Surrogate-model predictions

## wurtzite GaN, N_i defect directly beside one Zr atom in place of a host Ga atom
ML-predicted HSE06 results
remark: shallow levels aren't counted
energy of the +1/0 transition above the valence band top: 1.7 eV

## β-Si3N4, complex of a carbon atom occupying a silicon site and phosphorus on the nitrogen site
surrogate HSE06 results
remark: shallow levels aren't counted
+2/0 level relative to the VBM: 1.18 eV

## rock-salt MgO, nearest-neighbour configuration of Mn at an interstitial site and a single Fe interstitial
ML-HSE06 results
remark: shallow levels aren't counted
transition level above valence band (+2/+1): 4.04 eV

## Si2N2O (space group Cmc21), substitutional As on the N site immediately neighbouring the P_O substitutional defect
surrogate HSE06 results
remark: shallow levels aren't counted
energy of the +2/+1 transition above the valence band top: 0.76 eV

## InGaZnO4 (space group P2/m), Y on the Zn site beside Si replacing a Zn atom, an ordered alloy
ML-HSE06 results
remark: shallow levels aren't counted
E(+3/+1) − E_VBM: 2.94 eV

## wurtzite BeO, Ga_Be-Ga_Be complex
estimated HSE06 results
remark: shallow levels aren't counted
ε(-2/-4) − E_V: 9.32 eV

## B4 ZnO, H_i-Ni_i complex
ML-HSE06 results
remark: shallow levels aren't counted
+2/+1 ionization level above the VBM: 1.6 eV

## hexagonal La2O3, In on La's site next to interstitial Co
ML-HSE06 results
remark: shallow levels aren't counted
ε(+2/+1) above the valence band maximum: 2.48 eV

## monoclinic HfO2, Y at a site normally held by Hf paired with Li at an interstitial site at nearest-neighbour distance
ML-predicted HSE06 results
remark: shallow levels aren't counted
-1/-2 charge-state transition energy above the VBM: 5.6 eV

## bulk hexagonal BN, V_N defect immediately neighbouring the N-on-B substitution
ML-predicted HSE06 results
remark: shallow levels aren't counted
(+1/0) level measured from the valence band maximum: 2.68 eV

## zinc-blende ZnS (space group F-43m), extra, interstitial O atom beside a F interstitial
ML-estimated HSE06 results
remark: shallow levels aren't counted
transition level above valence band (0/-1): 0.78 eV

## diamond (C), substitutional boron on the carbon sublattice paired with a nitrogen atom at an interstitial site
ML-HSE06 results
remark: shallow levels aren't counted
thermodynamic charge transition level (-1/-2) from the valence band: 4.53 eV

## wurtzite AlN, Ag_Al-O_N complex
surrogate HSE06 results
remark: shallow levels aren't counted
transition level above valence band (+1/0): 0.53 eV

## argutite (GeO2), nearest-neighbour pair of the Sc-on-Ge substitution and H at an interstitial site
ML-estimated HSE06 results
remark: shallow levels aren't counted
(+1/0) level measured from the valence band maximum: 0.23 eV

## CuAu-type InGaAs2, F_As-Li_i complex, an ordered alloy
ML-predicted HSE06 results
remark: shallow levels aren't counted
ε(+1/-1) referenced to the valence band edge: 0.62 eV

## α-quartz SiO2 (space group P3221), K substituting for Si next to an extra, interstitial Li atom
ML-HSE06 results
remark: shallow levels aren't counted
0/-1 level relative to the VBM: 2.33 eV

## beta-Ga2O3 (space group C2/m), Nb occupying one Ga site next to substitutional Si on the O site
estimated HSE06 results
remark: shallow levels aren't counted
thermodynamic charge transition level (0/-1) from the valence band: 4.13 eV

## rhombohedral LaAlO3, Fe interstitial paired with N substituting for O at nearest-neighbour distance
surrogate HSE06 results
remark: shallow levels aren't counted
transition level above valence band (0/-1): 4.23 eV

## fluorite CeO2, Sc_Ce substitution beside Ga on the O site
ML-estimated HSE06 results
remark: shallow levels aren't counted
E(+2/0) − E_VBM: 2.37 eV

## bulk 2H-MoS2, Mn_i interstitial beside Si substituting for Mo
estimated HSE06 results
remark: shallow levels aren't counted
ε(+1/0) above the valence band maximum: 0.1 eV

## zinc-blende ZnSe, 1NN complex of P substituting for Zn with the Cr interstitial
ML-estimated HSE06 results
remark: shallow levels aren't counted
transition level above valence band (+2/+1): 0.91 eV

## CaF2 (space group Fm-3m), C at a site normally held by Ca with an interstitial O atom as its nearest neighbour
ML-estimated HSE06 results
remark: shallow levels aren't counted
ε(+4/+3) referenced to the valence band edge: 0.52 eV

## alpha-Al2O3 (space group R-3c), Li in place of one Al atom paired with a N atom at an interstitial site
estimated HSE06 results
remark: shallow levels aren't counted
position of the -2/-3 level above the VBM: 4.84 eV

## baddeleyite (ZrO2), single F interstitial and an interstitial C atom on neighbouring sites
estimated HSE06 results
remark: shallow levels aren't counted
+3/+1 level relative to the VBM: 2.96 eV

## alpha-SnO (space group P4/nmm), nearest-neighbor pair of an O vacancy and Re replacing a Sn atom
estimated HSE06 results
remark: shallow levels aren't counted
+2/+1 charge-state transition energy above the VBM: 0.4 eV

## 4H-SiC (space group P63mc), one Cl atom in place of a host C atom directly beside Bi occupying one Si site
ML-HSE06 results
remark: shallow levels aren't counted
position of the +1/0 level above the VBM: 2.42 eV

## antiferrodistortive SrTiO3, Re_Sr substitution paired with a vacant oxygen site
ML-HSE06 results
remark: shallow levels aren't counted
+4/+3 charge-state transition energy above the VBM: 2.56 eV

## zircon-type ZrSiO4, Li_Zr-Nb_Si complex
ML-HSE06 results
remark: shallow levels aren't counted
(0/-2) level measured from the valence band maximum: 1.37 eV

## zinc-blende InP, As on In's site next to C on P's site
ML-predicted HSE06 results
remark: shallow levels aren't counted
+1/0 level relative to the VBM: 0.98 eV

## hafnon, HfSiO4, P_Si-Cu_i pair
ML-predicted HSE06 results
remark: shallow levels aren't counted
+3/+2 charge-state transition energy above the VBM: 1.72 eV

## anatase TiO2 (space group I41/amd), zirconium on the titanium site beside substitutional iron on the titanium sublattice
surrogate HSE06 results
remark: shallow levels aren't counted
thermodynamic +1/0 level above the valence band: 1.11 eV

## germanium, nearest-neighbor pair of a Mn_i interstitial and O on the Ge site
ML-estimated HSE06 results
remark: shallow levels aren't counted
thermodynamic charge transition level (+1/0) from the valence band: 0.44 eV